1. GeSe(001)/GaTe(20-1) stack: ML-r2SCAN+rVV10 with HSE06 band edges VBO (film relative to the substrate) 0.2 eV
2. Bi4Si3O12(110)/Ge(110) stack: ML-r2SCAN+rVV10 with HSE06 band edges VBO (film relative to the substrate) -3.0 eV
3. Ga2Se3(010)/MgAl2O4(100) stack: ML-r2SCAN+rVV10 with HSE06 band edges VBO (film relative to the substrate) 3.3 eV
4. SrNb2O6(010)/MgSiAs2(110) stack: ML-r2SCAN+rVV10 with HSE06 band edges VBO (film relative to the substrate) -3.5 eV
5. LuN(100)/RbHoSe2(10-14) stack: ML-r2SCAN+rVV10 with HSE06 band edges (remark: 4f levels left out) VBO (film relative to the substrate) 0.7 eV
6. KMnF3(111)/Ca3SiO(001) stack: ML-r2SCAN+rVV10 with HSE06 band edges VBO (film relative to the substrate) -3.7 eV
7. Rb2PtCl6(111)/AgInS2(101) stack: ML-r2SCAN+rVV10 with HSE06 band edges VBO (film relative to the substrate) -1.7 eV
8. rhombohedral Ga2O3(01-12)/Sb2Te2Se(0001) stack: ML-r2SCAN+rVV10 with HSE06 band edges VBO (film relative to the substrate) -2.8 eV
9. P4/nmm SnO(001) on Ibam Ba2MgAs2(110), fit 2: ML-r2SCAN+rVV10 with HSE06 band edges VBO (film relative to the substrate) -0.3 eV
10. Pb2ZrTiO6(100) [perovskite (110)]/CuGaS2(110) stack, fit 2: ML-r2SCAN+rVV10 with HSE06 band edges VBO (film relative to the substrate) -1.7 eV
11. IrP3(100)/K3OI(100) stack: ML-r2SCAN+rVV10 with HSE06 band edges VBO (film relative to the substrate) 2.0 eV
12. MgO2H2(0001)/Rb2PtCl6(111) stack: ML-r2SCAN+rVV10 with HSE06 band edges VBO (film relative to the substrate) 1.3 eV